Machine-learning estimates, not calculations

compound & symmetry & system & method & remark & result \\
\hline
GeO2 & P42/mnm & interstitial In diffusion, rutile, charge +3 & ML-estimated r2SCAN & - & migration barrier 0.59 eV \\
β-Ga2O3 & - & O_Ga substitutional defect adjacent to a vacancy left by a missing Ga atom & ML-estimated HSE06 & - & binding energy of the pair in charge state 0 1.65 eV \\
Ge & Fd-3m & interstitial Bi atoms, q = +1, diamond-cubic & ML-r2SCAN & - & hopping barrier for long-range diffusion 1.26 eV \\
monoclinic ZrO2 & P21/c & Mg_Zr-S_O pair & ML-HSE06 & - & association energy for Mg_Zr(0) + S_O(+6) → Mg_Zr–S_O(+6) 3.28 eV \\
Cu2O & Pn-3m & Ge migration by the interstitial mechanism, cuprite, charge 0 & ML-estimated HSE06 & - & diffusion barrier 0.51 eV \\
cubic diamond (C) & - & Ag on C's site next to Be on C's site & ML-predicted HSE06 & shallow levels aren't counted & E(-2/-3) − E_VBM 4.87 eV \\
monoclinic HfO2 & - & 1NN complex of one O atom in an interstitial position with substitutional La on the Hf site & ML-HSE06 & - & reaction energy gain for La_Hf(-1) + O_i(-2) → La_Hf–O_i(-3) 0.17 eV \\
α-quartz SiO2 & - & nearest-neighbour configuration of Cu at an interstitial site and one N atom in place of a host O atom & estimated HSE06 & shallow levels aren't counted & thermodynamic 0/-2 level above the valence band 6.98 eV \\
β-Si3N4 & - & Sr at a Si site beside a S_N substitution & ML-HSE06 & - & binding energy (positive if they attract) (between neutral defects) 4.67 eV \\
bixbyite In2O3 & - & substitutional S on the O site with Sn on the In sublattice as its nearest neighbour & surrogate HSE06 & - & binding energy for all-neutral constituents -0.02 eV \\
zinc-blende BAs & - & Cr_i-Cr_i complex & ML-HSE06 & - & binding energy (attraction positive) for Cr_i(0) + Cr_i(0) → Cr_i–Cr_i(0) 1.02 eV \\
hexagonal GaN & - & nitrogen atom at an interstitial site beside yttrium in place of one gallium atom & estimated HSE06 & - & binding energy (positive if they attract) (between neutral defects) 0.32 eV \\
InGaZnO4 & P2/m & W_In-N_i pair, an ordered alloy & surrogate HSE06 & - & binding energy (positive if they attract) (W_In(+3) + N_i(+2) → W_In–N_i(+5)) -1.63 eV \\
tetragonal SrTiO3 & I4/mcm & substitutional Zr on the Sr site and Ni at an interstitial site side by side & surrogate HSE06 & shallow levels aren't counted & transition level below conduction band (+2/+1) 0.17 eV \\
zircon-type ZrSiO4 & - & complex of W replacing a Si atom and a Li interstitial & ML-HSE06 & - & binding energy for all-neutral constituents 1.28 eV \\
SiGe, ordered as zinc blende (the real alloy is random) & - & nearest-neighbour pair of the Hf_Ge substitutional defect and C occupying one Si site & estimated HSE06 & - & binding energy, neutral complex from neutral partners 0.57 eV \\